Properties predicted by machine learning (not calculations):

With ML-HSE06 + SOC, we obtain for the In0.25Ga0.75As0.625Sb0.375/In0.875Ga0.125As0.9375P0.0625 heterojunction, strained to InP (110) (remark: this method failed a lab check) an electron barrier from the first layer into the second of -0.34 eV.
Calculations on the Si1−xSnx (x = 0.09375)/GaAs1−xPx (x = 0.0625) heterojunction, strained to GaAs (110) with ML-HSE06 + SOC (remark: this method failed a lab check) yield an electron barrier from the first layer into the second of 0.33 eV.
With ML-HSE06 + SOC, we obtain for the InxAl1−xP (x = 0.8125)/AlAs1−xSbx (x = 0.375) heterojunction, strained to AlAs0.1875P0.8125 (001) (remark: this method failed a lab check) an electron barrier from the first layer into the second of -0.23 eV.
Calculations on the ZnxCd1−xSe (x = 0.375)/In0.75Ga0.25As0.1875P0.8125 heterojunction, strained to InP (001) with ML-HSE06 + SOC (remark: this method failed a lab check) yield an electron barrier from the first layer into the second of 0.08 eV.
With ML-HSE06 + SOC, we obtain for the In0.1875Al0.6875Ga0.125N/InxAl1−xN (x = 0.1875) heterojunction, strained to ZnO (10−10) (remark: this method failed a lab check) an electron barrier from the first layer into the second of 0.08 eV.
Calculations on In0.125Al0.25Ga0.625Sb/InAs0.0625P0.9375 on InP(001) with ML-HSE06 + SOC (remark: this method failed a lab check) yield an electron barrier from the first layer into the second of -0.57 eV.
With ML-HSE06 + SOC, we obtain for the In0.0625Al0.125Ga0.8125N/AlxGa1−xN (x = 0.875) heterojunction, strained to GaN (10−10) (remark: this method failed a lab check) an electron barrier from the first layer into the second of 0.98 eV.
Calculations on the AlxGa1−xSb (x = 0.1875)/In0.5Ga0.5As0.4375Sb0.5625 heterojunction, strained to GaSb (001) with ML-HSE06 + SOC (remark: this method failed a lab check) yield an electron barrier from the first layer into the second of -0.62 eV.
With ML-HSE06 + SOC, we obtain for the In0.5Ga0.5As0.9375Sb0.0625/In0.25Ga0.75As0.5625Sb0.4375 heterojunction, strained to GaSb (001) (remark: this method failed a lab check) an electron barrier from the first layer into the second of 0.26 eV.
With ML-HSE06 + SOC, we obtain for In0.625Ga0.375As/In0.3125Al0.6875As on GaAs0.0625P0.9375(110) (remark: this method failed a lab check) an electron barrier from the first layer into the second of 0.28 eV.
With ML-HSE06 + SOC, we obtain for the CdSe/AlAs1−xSbx (x = 0.125) heterojunction, strained to GaSb (110) (remark: this method failed a lab check) an electron barrier from the first layer into the second of 0.68 eV.
With ML-HSE06 + SOC, we obtain for the ZnxCd1−xSe (x = 0.3125)/AlAs heterojunction, strained to GaP0.25Sb0.75 (001) (remark: this method failed a lab check) an electron barrier from the first layer into the second of 0.62 eV.
Calculations on the In0.125Ga0.875As0.9375Sb0.0625/GaAs heterojunction, strained to GaAs (001) with ML-HSE06 + SOC (remark: this method failed a lab check) yield an electron barrier from the first layer into the second of 0.16 eV.
With ML-HSE06 + SOC, we obtain for the Si1−xSnx (x = 0.0625)/Si1−xGex (x = 0.84375) heterojunction, strained to GaAs (110) (remark: this method failed a lab check) an electron barrier from the first layer into the second of 0.37 eV.
With ML-HSE06 + SOC, we obtain for the In0.9375Al0.0625As0.1875P0.8125/Al0.875Ga0.125As0.625Sb0.375 heterojunction, strained to GaSb (001) (remark: this method failed a lab check) an electron barrier from the first layer into the second of 0.56 eV.
Calculations on the HgxMg1−xTe (x = 0.125)/Cd0.3125Mg0.6875S0.125Te0.875 heterojunction, strained to AlSb (110) with ML-HSE06 + SOC (remark: this method failed a lab check) yield an electron barrier from the first layer into the second of -0.13 eV.
With ML-HSE06 + SOC, we obtain for the InxGa1−xAs (x = 0.5)/Cd0.125Mg0.875S0.25Te0.75 heterojunction, strained to In0.25Al0.75As (001) (remark: this method failed a lab check) an electron barrier from the first layer into the second of 0.91 eV.
Calculations on the AlxGa1−xN (x = 0.1875)/In0.125Al0.4375Ga0.4375N heterojunction, strained to In0.25Ga0.75N (0001) with ML-HSE06 + SOC (remark: this method failed a lab check) yield an electron barrier from the first layer into the second of 0.00 eV.
Calculations on the ZnxCd1−xSe (x = 0.1875)/InAs heterojunction, strained to GaSb (001) with ML-HSE06 + SOC (remark: this method failed a lab check) yield an electron barrier from the first layer into the second of -0.39 eV.
Calculations on Si0.25Ge0.75/In0.0625Al0.6875Ga0.25As0.0625P0.75Sb0.1875 on Ge(001) with ML-HSE06 + SOC (remark: this method failed a lab check) yield an electron barrier from the first layer into the second of -0.06 eV.
With ML-HSE06 + SOC, we obtain for the AlAs1−xSbx (x = 0.5625)/InxAl1−xP (x = 0.8125) heterojunction, strained to GaSb (001) (remark: this method failed a lab check) an electron barrier from the first layer into the second of -0.44 eV.
Calculations on GaAs0.8125P0.1875/In0.5Al0.1875Ga0.3125As on InAs0.75P0.25(110) with ML-HSE06 + SOC (remark: this method failed a lab check) yield an electron barrier from the first layer into the second of 0.10 eV.
With ML-HSE06 + SOC, we obtain for the InxAl1−xAs (x = 0.625)/InAs heterojunction, strained to GaSb (001) (remark: this method failed a lab check) an electron barrier from the first layer into the second of -0.47 eV.
Calculations on the Al0.8125Ga0.1875As0.875Sb0.125/InxGa1−xP (x = 0.3125) heterojunction, strained to In0.1875Al0.25Ga0.5625As0.4375P0.5625 (001) with ML-HSE06 + SOC (remark: this method failed a lab check) yield an electron barrier from the first layer into the second of 0.17 eV.